- Cu2CoGeS4 (I-4): ML-r²SCAN hole eff. mass 1.30 m0
- Cd<sub>3</sub>Hg<sub>2</sub>H<sub>30</sub>C<sub>10</sub> (#72): ML-r²SCAN+rVV10 hole eff. mass 2.20 m0
- La2OF4 (C2/c): ML-r²SCAN hole eff. mass 5.7 m0
- Se9H9Ta3O2 (P-1): ML-r²SCAN+rVV10 hole eff. mass 2.77 m0